Properties predicted by machine learning for known or invented materials.

ML-r²SCAN+U shifted to the HSE06 gap gives Li5CoF8 (Cmmm, no. 65) an Abbe number (νd) of 55.0.
ML-r²SCAN+rVV10 shifted to the HSE06 gap predicts that B6H3N3O2S (P21/c) has an Abbe number (νd) of 32.4.
ML-r²SCAN+U shifted to the HSE06 gap gives Te2O(PO4)2 (Cmce, no. 64) an Abbe number (νd) of 31.6.
ML-r²SCAN shifted to the HSE06 gap predicts that BaNiP2S7 (R-3m, no. 166) has an Abbe number (νd) of 7.8.
ML-r²SCAN shifted to the HSE06 gap predicts that K4MgTe3 (P-1, no. 2) has an Abbe number (νd) of 10.2.
ML-r²SCAN+rVV10 shifted to the HSE06 gap predicts that K2LiRhCl6 (P1, no. 1) has an Abbe number (νd) of 21.4.
ML-r²SCAN shifted to the HSE06 gap predicts that K4GdSc3C8O24 (P2) has an Abbe number (νd) of 67.
ML-r²SCAN shifted to the HSE06 gap predicts that Na2CaCuAuF10 (C2, no. 5) has an Abbe number (νd) of 17.2.
ML-r²SCAN shifted to the HSE06 gap predicts that Ga3NF6 (Pbcm) has an Abbe number (νd) of 53.3.
ML-r²SCAN shifted to the HSE06 gap predicts that NaPbMn5O9 (P21/c, no. 14) has an Abbe number (νd) of 9.7.
ML-r²SCAN+rVV10 shifted to the HSE06 gap gives C6H5F2BO (P21/c, no. 14) an Abbe number (νd) of 17.0.
ML-r²SCAN+rVV10 shifted to the HSE06 gap gives C2H4N4O3S (P21/c, no. 14) an Abbe number (νd) of 26.4.
ML-r²SCAN+rVV10 shifted to the HSE06 gap predicts that CsNaBr2 (R-3m, no. 166) has an Abbe number (νd) of 36.2.
ML-r²SCAN+rVV10 shifted to the HSE06 gap gives HCl (P321) an Abbe number (νd) of 56.1.
ML-r²SCAN+rVV10 shifted to the HSE06 gap predicts that Mg2(NO3)(OH)3 (P21) has an Abbe number (νd) of 49.1.
ML-r²SCAN shifted to the HSE06 gap gives CaAg4W3O12 (P2/c, no. 13) an Abbe number (νd) of 20.5.
ML-r²SCAN shifted to the HSE06 gap predicts that AcLaTa6Al2O21 (P-1, no. 2) has an Abbe number (νd) of 32.9.
ML-r²SCAN shifted to the HSE06 gap predicts that BaTiSiO5 (C2/c, no. 15) has an Abbe number (νd) of 23.7.
ML-r²SCAN shifted to the HSE06 gap gives Ga2CoSi6N11 (Fmmm, no. 69) an Abbe number (νd) of 27.2.
ML-r²SCAN+rVV10 shifted to the HSE06 gap gives C10H10Br6CuN2 (P-1) an Abbe number (νd) of 13.9.
ML-r²SCAN+rVV10 shifted to the HSE06 gap gives C4F8N2O3 (P21/c) an Abbe number (νd) of 49.6.
ML-r²SCAN+rVV10 shifted to the HSE06 gap predicts that CsKBr2 (P2/m, no. 10) has an Abbe number (νd) of 37.6.
ML-r²SCAN+U shifted to the HSE06 gap predicts that RbKPuCl6 (Cc) has an Abbe number (νd) of 21.8.
ML-r²SCAN shifted to the HSE06 gap gives Cs2Ti(GaO3)2 (R-3m, no. 166) an Abbe number (νd) of 33.3.
ML-r²SCAN shifted to the HSE06 gap gives LiPr(CO3)2 (C2/c, no. 15) an Abbe number (νd) of 59.2.
ML-r²SCAN+U+rVV10 shifted to the HSE06 gap predicts that TlCaCrCl6 (P-31c, no. 163) has an Abbe number (νd) of 19.0.
ML-r²SCAN+rVV10 shifted to the HSE06 gap predicts that KNa(SH)2 (C2/m) has an Abbe number (νd) of 26.4.
ML-r²SCAN+rVV10 shifted to the HSE06 gap predicts that C9H10ClF2PPd (P-1) has an Abbe number (νd) of 20.2.
ML-r²SCAN shifted to the HSE06 gap predicts that Fr2K4Zn2O5 (C2/m, no. 12) has an Abbe number (νd) of 15.6.
ML-r²SCAN+rVV10 shifted to the HSE06 gap gives C14H14BrN (P-1, no. 2) an Abbe number (νd) of 21.8.
ML-r²SCAN+rVV10 shifted to the HSE06 gap predicts that Pb28H32Br2CdN8O2 (P-1, no. 2) has an Abbe number (νd) of 7.5.
ML-r²SCAN+rVV10 shifted to the HSE06 gap gives C20H12Be2Br2 (P3m1, no. 156) an Abbe number (νd) of 9.9.